At the ML-r2SCAN on a learned potential's paths level, Li vacancy diffusion in monoclinic lithium hexafluorozirconate in P2₁/c (ion charge: 2, path: the easiest) shows a diffusion energy barrier of 0.71 eV.
According to ML-r2SCAN+rVV10, the CuAu(101)/Al₂SiO₅(101) interface (remark: this method failed a lab check) has a work of separation of 0.66 J m-2.
According to ML-r2SCAN+rVV10, amorphous Si41Al33La20Hf6 oxide (remark: a learned potential made the glass) has a mass density (ρ) of 3.93 g/cc.
At the ML-r2SCAN with HSE06 band edges level, a vanadium self-interstitial in bismuth orthovanadate (BiVO₄) in P2/c (in the growth that favours it most) (remark: further charges may be stable) shows a ΔH_f (E_F = E_VBM + E_g/2) of -0.16 eV.
According to ML-r2SCAN+rVV10 with HSE06 band edges, P-6m2 NbN(10-10) on R-3 Zn2SiO4(12-3-1), fit 3 (remark: this method failed a lab check) has an n-type Schottky barrier height of 1.91 eV.
According to ML-r2SCAN+rVV10, Mg₄SnO₅ in Cmcm has a K_0 of 118 GPa.
At the ML-r²SCAN level, CaZn₂WN₄ in I4̄2m shows an effective mass of holes of 1.25 m_e.
At the ML-r2SCAN+rVV10 level, amorphous Si73Co27 oxynitride with 67% N (remark: a learned potential made the glass) shows a modulus of elasticity of 177 GPa.
According to ML-HSE06, the (100) surface of VSb2F8 in C2/c (from the bulk band edges) has a VBM depth below vacuum of 5.43 eV.
According to ML-r2SCAN+rVV10, tetragonal Sn(100) on a cubic LaSn₃(110) substrate (remark: this method failed a lab check) has a work of separation of 1.23 J m-2.
At the ML-r²SCAN level, SrZrPd₂ in P4/mmm shows a G-modulus of 29.9 GPa.
According to ML-r²SCAN, Li₂Ca(SO₄)₂ in C2/c has a G-modulus of 27.1 GPa.
At the ML-r²SCAN level, Sn₄SiSe₆ in Cc shows an electronic contribution to the dielectric constant from r2SCAN of 10.1.
According to ML-r²SCAN, CoInTaPt₃ in P2₁/m has a Drude plasma energy ħΩ_p of 2.64 eV.
At the ML-LDA level, Fe₇Pd₉ in Pm3̄m shows an estimated VBM–CBM gap of 0.00 eV.
At the ML-r²SCAN level, the interface between Bi₃Pt and Al₂O₃ (remark: a learned potential made the glass; this method failed a lab check) shows a Φ_m,eff of 4.27 eV.